# Surrogate-model predictions for materials that may not exist

According to ML-r2SCAN, Ca3CoON2 in P4/mmm has a d ln M/d ln V of 0.19.
At the ML-r2SCAN level, La2CoIr3As4 in P-4m2 shows a d ln M/d ln V of 1.34.
According to ML-r2SCAN, V6MoMn5 in Immm has a d ln M/d ln V of 2.54.
According to ML-r2SCAN, Ga2MnRu3 in P4/mmm has a d ln M/d ln V of 1.18.
At the ML-r2SCAN+rVV10 level, OFeSi in P4/nmm shows a d ln M/d ln V of 0.66.
At the ML-r2SCAN level, MnCr in Imma shows a d ln M/d ln V of 0.85.
At the ML-r2SCAN level, Y3FeAl3Ta2 in P-62m shows a d ln M/d ln V of 1.69.
According to ML-r2SCAN, Zr2Cr3Ir3N4 in P2/m has a d ln M/d ln V of 1.89.
According to ML-r2SCAN, GdNdO3 in Pnma (remark: 4f moments left out) has a d ln M/d ln V of 0.01.
According to ML-r2SCAN, Au2CoAl3 in P6_3/mmc has a d ln M/d ln V of 2.31.